# Predictions of a model fitted to DFT for known or invented materials

[ML-HSE06 hybrid DFT] (02-21) Ba5Pt2O9 surface (space group P321, #150), from the bulk band edges: ionization potential (IP) = 4.22 eV
[ML-r²SCAN+rVV10] (001) AgCd2BiSe4 surface (space group I-42m, #121), from the bulk band edges: ionization potential (IP) = 5.50 eV
[ML-r2SCAN meta-GGA] (001) BiCuMgS3 surface (space group P2_12_12_1, #19), from the bulk band edges: ionization potential (IP) = 5.30 eV
[ML-r2SCAN meta-GGA] (102) Cd3BeSe4 surface (space group I-42m, #121), from the bulk band edges: ionization potential (IP) = 6.02 eV
[ML-r²SCAN+rVV10] (100) CaCeP2 surface (space group I4_1/amd, #141), from the bulk band edges: ionization potential (IP) = 4.41 eV
[ML-r²SCAN+U] Mg2Mn5Zn3F20 (space group P-1), (1-11) surface, from the bulk band edges: ionization potential (IP) = 6.70 eV
[ML-r2SCAN meta-GGA] (110) NaLi2TaSe4 surface (space group P-42m, #111), from the bulk band edges: ionization potential (IP) = 5.29 eV
[ML-r²SCAN+U] RbBa2Cr2Br11 (space group I4/mmm), (116) surface, from the bulk band edges: ionization potential (IP) = 6.75 eV
[ML-r2SCAN meta-GGA] (100) YFeO3 surface (space group Pbcm, #57), from the bulk band edges: ionization potential (IP) = 5.80 eV
[ML-HSE06 hybrid DFT] (001) MnGa2S4 surface (space group P-42m, #111), from the bulk band edges: ionization potential (IP) = 6.99 eV
[ML-r2SCAN meta-GGA] C12H12CuN2O8 (space group P-1), (001) surface, from the bulk band edges: ionization potential (IP) = 5.69 eV
[ML-r2SCAN meta-GGA] (100) SiAs4S8 surface (space group F-43m, #216), from the bulk band edges: ionization potential (IP) = 5.46 eV